ML-r2SCAN+rVV10 predicts that C₂₀H₁₂Cl₄Bi₂O₂ in P-1, no. 2 has a hole effective mass m_h* of 4.2 m_0.

ML-r2SCAN meta-GGA gives Lu6Ti2O6S7 in P21/m a hole effective mass m_h* of 1.02 m_0.

ML-r2SCAN+rVV10 gives Ag2ZnGeSe4 in I-4 a hole effective mass m_h* of 0.70 m_0.

ML-r2SCAN+U predicts that SrTa4NiS6O6 in P-1 has a hole effective mass m_h* of 2.41 m_0.

ML-r2SCAN meta-GGA predicts that AuCrF₅ in C2/c, no. 15 has a hole effective mass m_h* of 2.08 m_0.

ML-r2SCAN+rVV10 predicts that Li15Nd5Te4Se6O5 in P21/c has a hole effective mass m_h* of 0.71 m_0.

ML-r2SCAN meta-GGA predicts that NiPtO4 in P4122 has a hole effective mass m_h* of 5.3 m_0.

ML-r2SCAN meta-GGA gives Rh₂CaSe₄ in Cccm, no. 66 a hole effective mass m_h* of 1.12 m_0.

ML-r2SCAN+rVV10 predicts that CZSiS in I-42m, no. 121 has a hole effective mass m_h* of 1.00 m_0.

ML-r2SCAN+U+rVV10 predicts that TiICl₂ in P-1, no. 2 has a hole effective mass m_h* of 4.7 m_0.

ML-r2SCAN+U predicts that Cs₄NpUCl₈F₄ in P-1, no. 2 has a hole effective mass m_h* of 48 m_0.

ML-r2SCAN+U gives MgMnF₅ in P-1, no. 2 a hole effective mass m_h* of 7.8 m_0.

ML-r2SCAN+rVV10 predicts that MgZn7Hg2Se10 in I-42d has a hole effective mass m_h* of 0.80 m_0.

ML-r2SCAN+rVV10, without spin-orbit coupling, averaged at 300 K, over all directions gives Y₃AgSiS₇ in P6₃, no. 173 an average hole effective mass of 1.41 m_0.

ML-r2SCAN meta-GGA gives Zr₃O₃N₂ in C2/c, no. 15 a hole effective mass m_h* of 1.78 m_0.

ML-r2SCAN meta-GGA predicts that Bi₂Au₅F₂₁ in P-1, no. 2 has a hole effective mass m_h* of 9.3 m_0.